ML-DFT (r2SCAN) predicts that AgF₁₁MnSn₂ [C2/m] has a largest spin moment within a sphere of 4.26 μB.

ML-DFT (r2SCAN) gives ZrCu2F8 [P21/c] a largest spin moment within a sphere of 0.79 μB.

ML-DFT (r2SCAN) predicts that AlMoSn₂V₁₂ [Pmmm] has a largest spin moment within a sphere of 0.76 μB.

ML-r2SCAN+U+rVV10 predicts that F₆Ge₂Mn [C2/c] has a largest spin moment within a sphere of 4.28 μB.

ML-DFT (r2SCAN) gives CoPd₂Pt₉ [P4/mmm] a largest spin moment within a sphere of 2.40 μB.

ML-DFT (r2SCAN) predicts that La₂O₆RuSr [Cc] has a largest spin moment within a sphere of 1.04 μB.

ML-DFT (r2SCAN) predicts that Al₃CoPt₃Sc [Pmma] has a largest spin moment within a sphere of 1.25 μB.

ML-DFT (r2SCAN) gives GaMnNi [C2/m] a largest spin moment within a sphere of 3.68 μB.

ML-DFT (r2SCAN) gives Mo3RhB4 [Imm2] a largest spin moment within a sphere of 0.30 μB.

ML-r2SCAN+U+rVV10 predicts that AsFO₄V [P2/c] has a largest spin moment within a sphere of 0.75 μB.

ML-DFT (r2SCAN) gives NaNiAs [P4/nmm] a largest spin moment within a sphere of 0.43 μB.

ML-DFT (r2SCAN) gives CuLa₂NbO₆ [P2₁/c] a largest spin moment within a sphere of 0.45 μB.

ML-DFT (r2SCAN) gives MoV [Pm3̄m] a largest spin moment within a sphere of 0.57 μB.

ML-r2SCAN+U+rVV10 predicts that Sr2MnNiBr6F2 [P-1] has a largest spin moment within a sphere of 4.36 μB.

ML-DFT (r2SCAN) predicts that B₂Fe₂SSc₂ [C2/m] has a largest spin moment within a sphere of 1.54 μB.

ML-DFT (r2SCAN) gives Ir₄Ni₆Pd₂Ti₃Zr₁₀ [I4/mmm] a largest spin moment within a sphere of 0.40 μB.

ML-r2SCAN+U+rVV10 predicts that V3OI7 [Cm] has a largest spin moment within a sphere of 1.81 μB.

ML-r2SCAN+U predicts that Ba₂HfIrS₆ [P2₁/m] has a largest spin moment within a sphere of 0.46 μB.

ML-DFT (r2SCAN) predicts that In₂MnTi₂ [P4/mbm] has a largest spin moment within a sphere of 3.55 μB.

ML-DFT (r2SCAN) predicts that Ir₃Mg₂O₉Pb [C2/m] has a largest spin moment within a sphere of 0.26 μB.

ML-DFT (r2SCAN) predicts that CrHfP [Pnma] has a largest spin moment within a sphere of 2.40 μB.

ML-r2SCAN+rVV10 predicts that KMnP [P4/nmm] has a largest spin moment within a sphere of 3.88 μB.

ML-r2SCAN+U gives CrO₄RhZn [Imma] a largest spin moment within a sphere of 2.46 μB.

ML-DFT (r2SCAN) predicts that PdCrSiO6 [P42nm] has a largest spin moment within a sphere of 1.62 μB.